Ge23.6Ga11.6O64.7 glass; ML-r²SCAN+rVV10 (remark: a learned potential made the glass); tensile modulus: 59 GPa
Nb4W2AuHg [Pmma, orthorhombic]; ML-r²SCAN; estimated bandgap energy: 0.0 eV
amorphous La52Ba48 oxide; ML-r²SCAN with HSE06's shift (remark: a learned potential made the glass; this method failed a lab check); estimated E_Tauc: 4.2 eV
YGeS3 [P21/c]; ML-HSE; estimated bandgap energy: 2.8 eV
Hf10V12Si12Ge3Au3 [P4/mmm, tetragonal]; ML-r²SCAN; bulk elastic modulus: 160 GPa
a-HfO2–Zr3Sn interface, with 4.5 O/nm² at the interface; ML-r²SCAN (remark: a learned potential made the glass; this method failed a lab check); effective work function of the metal on the dielectric: 3.6 eV
(0001) Mg15V surface [P-6m2, hexagonal]; ML-r²SCAN; surface formation energy: 0.7 J/m2
bilayer ZrGeTe4; ML-r²SCAN+rVV10 (remark: this method failed a lab check); work of adhesion: 0.35 J/m2
(01-12) Ra3Mo2O6N2 surface [R-3m, rhombohedral], from the bulk band edges; ML-HSE; ionization energy: 5.6 eV
Pm-3m Ba3SnO(110) on I-42d CuGaSe2(110); ML-r²SCAN+rVV10 (remark: this method failed a lab check); interfacial work of separation: 1.0 J/m2
KGe3Mo10S26 [Pm]; ML-r²SCAN; rigidity modulus: 18 GPa
glassy FeCoB (atomic ratio Fe:Co:B = 56:28:16); ML-r²SCAN (remark: a learned potential made the glass); formation energy per atom: 0.0 eV atom⁻¹
PtGa2 contact on AlP(110); ML-r²SCAN; interface energy per unit area: 1.0 J/m2
YNiGa5 [P4/mmm, tetragonal], Ga_Y–Y_Ga double antisite, charge: 0; ML-r²SCAN; energy required to interchange two atoms on nearby lattice sites: 2.2 eV
In0.25Ga0.75As0.125Sb0.875/In0.3125Ga0.6875Sb on AlAs0.25Sb0.75(001); ML-HSE06 + spin-orbit coupling (remark: this method failed a lab check); valence band lineup (first layer measured from the second layer): -0.1 eV
Ag3In contact on ZnO(10-10); ML-r²SCAN; interface energy per unit area: 0.8 J/m2